Estimates for ideal, clean interfaces

Formula, Functional, Remark, Interfacial work of separation [J/m2]
P6/mmm TaB2(0001) on P21/m HfTe3(001), ML-estimated r²SCAN+rVV10, -, 1.92
BeO (0001)B [P63mc] with a CuAu3 (111) [Pm-3m] overlayer, ML-estimated r²SCAN+rVV10, this method failed a lab check: work of separation, 0.83
Os (0001) [P63/mmc] with a Ni (111) [Fm-3m] overlayer, ML-estimated r²SCAN+rVV10, -, 5.09
Ta2Ni (110) [I4/mcm] with a RuO2 (100) [P42/mnm] overlayer, ML-estimated r²SCAN+rVV10, -, 5.52
I4/mcm Nb5Ge3(110) on Cc Cu2GeS3(010), ML-estimated r²SCAN+rVV10, this method failed a lab check: work of separation, 2.85
CrO2 (110) [P42/mnm] with a Ni3P (110) [I-4] overlayer, ML-estimated r²SCAN+rVV10, -, 1.62
P21/c Ba2Bi2O5(100) on I-42d CdGeAs2(100), ML-estimated r²SCAN+rVV10, -, 0.77
Fd-3m Bi2Ru2O7(100) on P4/nmm ZrS(001), ML-estimated r²SCAN+rVV10, -, 1.66
PdAs2 (111) [Pa-3] with a Cr2AlC (0001) [P63/mmc] overlayer, ML-estimated r²SCAN+rVV10, -, 3.63
Ho2O2Se (01-11) [P-3m1] with a HgF2 (110) [Fm-3m] overlayer, ML-estimated r²SCAN+rVV10, -, 1.58
Ca2AsI (0001) [R-3m] with a Be (0001) [P63/mmc] overlayer, ML-estimated r²SCAN+rVV10, this method failed a lab check: work of separation, 0.23
NiB (111) [Cmcm] with a Dy (0001) [P63/mmc] overlayer, ML-estimated r²SCAN+rVV10, -, 3.73
Pd (111) on a Nb-ended Nb2AlC (0001) (211 MAX structure) substrate, ML-estimated r²SCAN+rVV10, "this method has passed no lab check, and failed one on pairs that react", 5.46
SrBiO3 (010) [P21/c] with a TiRu (110) [Pm-3m] overlayer, ML-estimated r²SCAN+rVV10, this method failed a lab check: work of separation, 4.33
ThRh3 (110) [Pm-3m] with a Pt2Si (112) [I4/mmm] overlayer, ML-estimated r²SCAN+rVV10, -, 4.34
TaRu (110) [P4/mmm] with a WTe2 (001) [Pmn21] overlayer, ML-estimated r²SCAN+rVV10, -, 1.56